At the ML-DFT-r2SCAN level, a neutral sulfur vacancy in TlScS2 [P63/mmc, #194] (under sulfur-rich conditions) shows an energy of formation of 3.78 eV. At the ML-DFT-r2SCAN level, a neutral oxygen vacancy in Sr4Sn5C4O22 [C2/m, #12] (under oxygen-rich conditions) shows an energy of formation of 3.58 eV. According to ML-DFT-r2SCAN, the Al2O3/crystalline HfZrN2 interface, with 2 interfacial O atoms per nm² (remark: a learned potential made the glass) has a work of separation with slabs frozen at the interface geometry of 3.55 J/m^2. At the ML-r2SCAN+rVV10 level, an Ir(111) (Fm-3m)/ZnSnP2(101) (I-42d) junction, coincidence cell 2 (remark: this method failed a lab check) shows an interfacial work of separation of 2.74 J/m^2. According to ML-DFT-r2SCAN, the (111) surface of Ba4PtSi2O10 [Cmce] (from the bulk band edges) has an ionization potential of 4.16 eV. At the ML-r2SCAN+U+rVV10 level, a neutral oxygen vacancy in Ni4V2O9 [Pbcn, #60] (under oxygen-rich conditions) shows an energy of formation of 3.69 eV. According to ML-DFT-r2SCAN, TbPS4 [I41/acd, #142] has an electron band mass of 1.80 m_0. According to ML-DFT-PBEsol, TiCrAs2PSe [P1, #1] has a shear modulus of elasticity of 82 GPa. According to ML-DFT-r2SCAN, melt-quenched amorphous B23.3Si14.9O56.3N5.6 (remark: a learned potential made the glass) has a static k value of 3.76. According to ML-r2SCAN+rVV10, a TlCl(100) (Pm-3m)/BaMg2As2(0001) (P-3m1) junction (remark: this method failed a lab check) has an interfacial work of separation of 0.42 J/m^2. According to ML-r2SCAN+rVV10, the V(110)/1L Bi2Te3 junction has an unrelaxed interfacial cleavage energy of 3.85 J/m^2. At the ML-r2SCAN, quasi-harmonic to first order level, HfTiNb6H8 [Fm-3m, #225] shows a mean linear thermal expansion coefficient at 300 K from r2SCAN of 7.0 ppm/°C. According to ML-DFT-HSE06, a substitutional praseodymium impurity at the strontium site in Sr2GaNbO6 [I4/m, #87] (remark: further charges may be stable; 4f levels left out) has a (0/+) thermodynamic transition level above the valence band edge of 4.31 eV. According to ML-DFT-HSE06, Na3Ti2Si2O8(PO4) [Cc, #9] has a predicted band gap E_g of 4.65 eV. According to ML-HSE06+D3, CdBrI [R3m, #160] has a predicted band gap E_g of 3.34 eV. At the ML-r2SCAN+rVV10 level, 2L-InOI (remark: this method failed a lab check) shows a work of adhesion of 0.227 J/m^2.